These calculated values have been blurred a little, so none is exact

InGaZnO4 (P2/m), interstitial F next to interstitial H, an ordered alloy / approximate HSE06 / donor level (+/0) above E_v: 0.76 eV
alpha-quartz SiO2 (P3221), As on Si's site next to a vacancy of Si / approximate HSE06 (remark: As_Si–v_Si(-1) has rearranged away from the named sites; the host may rearrange around As_Si–v_Si(-1)) / acceptor level (0/-) below E_c: 4.09 eV
alpha-Al2O3 (R-3c), Ca on Al's site next to Zn on Al's site / approximate HSE06 / pair binding energy (neutral pair from neutral constituents, energy released on pairing): 0.38 eV
hexagonal gallium nitride, arsenic dopant on a nitrogen site paired with a vacancy on the gallium sublattice (As(N)–V(Ga)) / approximate HSE06 (remark: As_N–v_Ga can rearrange into a lower defect) / double acceptor level (-/2-) above E_v: 2.62 eV
monoclinic hafnia, magnesium dopant on a hafnium site paired with a scandium dopant on a hafnium site (Mg(Hf)–Sc(Hf)) / approximate HSE06 / pair binding energy (Mg(Hf) (q = -2) + Sc(Hf) (q = -1) -> (Mg(Hf)-Sc(Hf)) (q = -3), energy released on pairing): -0.26 eV
argutite (germania), arsenic dopant on a germanium site paired with a fluorine dopant on an oxygen site (As(Ge)–F(O)) / approximate HSE06 / pair binding energy (As(Ge) (q = +1) + F(O) (q = +1) -> (As(Ge)-F(O)) (q = +2), energy released on pairing): -0.72 eV
hexagonal boron nitride (#194), tin diffusing interstitially, +2 charge state / approximate HSE06 / migration barrier within the (0 0 1) plane: 0.07 eV
hexagonal lanthana (#164), germanium dopant on a lanthanum site paired with a vacancy on the lanthanum sublattice (Ge(La)–V(La)) / approximate HSE06 (remark: the host may rearrange around Ge_La–v_La(0); Ge_La–v_La can rearrange into a lower defect) / transition level (0/2-) below E_c: 3.76 eV
wurtzite zinc oxide, tin dopant on a zinc site paired with a tin dopant on a zinc site (Sn(Zn)–Sn(Zn)) / approximate HSE06 (remark: Sn_Zn–Sn_Zn(+4) may not be converged) / transition level (4+/2+) below E_c: 1.14 eV
zircon-type hafnium silicate (#141), V(O)-mediated S(O) diffusion, +2 charge state / approximate HSE06 / 3D migration barrier: 2.58 eV
wurtzite beryllium oxide (#186), lithium dopant on a beryllium site paired with a lithium dopant on a beryllium site (Li(Be)–Li(Be)) / approximate HSE06 / pair binding energy (neutral pair from neutral constituents, energy released on pairing): 0.49 eV
ordered Hf0.5Zr0.5O2 (#7), tungsten dopant on a hafnium site paired with a native oxygen interstitial (W(Hf)–O(i)), ordered alloy / approximate HSE06 / double acceptor level (-/2-) above E_v: 3.3 eV